A fitted model's guesses (not simulated directly)

When a missing F atom in orthorhombic BaSiF$_{6}$ [Cmme, no. 67] is calculated with ML-DD-RSH-CAM (remark: further charges may be stable), the (-1/0) acceptor level above the valence band is 9.34 eV. When orthorhombic La$_{3}$Ti$_{3}$Ga$_{5}$Si$_{5}$ [Pmn2$_{1}$, no. 31] is calculated with ML-r2SCAN meta-GGA, the plasma energy is 2.20 eV. We ran ML-r2SCAN+rVV10 on a-HfTiO$_{x}$N$_{y}$ (Hf:Ti = 80:20, O:N = 52:48) (remark: a learned potential made the glass) and found that its density (d) is 9.05 g/cm3. When tetragonal Sm$_{2}$NiO$_{4}$ [P4$_{2}$/ncm, no. 138] is calculated with ML-r2SCAN+U, the electron band mass is 0.78 m0.